# Neural-network predictions for possibly hypothetical materials

Mg8Zn2Sc in Immm / ML-r2SCAN / interband ε2 (2 eV): 25.4